AcNi2Si2 (space group C2/c), Ac and Ni on each other's sites, charge: 0
functional: ML-r2SCAN meta-GGA
energy to exchange two nearby atoms: 4.5 eV

non-crystalline Mg–Hf–Si–O (21 at.% Mg, 16.5 at.% Hf, 2.8 at.% Si and 59.7 at.% O)
functional: ML-r²SCAN with HSE06's shift
remark: a learned potential made the glass; this method failed a lab check
predicted Tauc gap: 5.6 eV

Ag(001) deposited on Nb-terminated aluminium diboride-structured NbB2(0001)
functional: ML-r²SCAN+rVV10
remark: this method failed a lab check
work of separation: 3.2 J/m²

rhombohedral Hf3 S4 (space group #148), (2-1-13) surface
functional: an ML model of the study of adsorption in HSE06 (starting from r²SCAN+D4's structures)
adsorption energy of CO by HSE06: -1.7 eV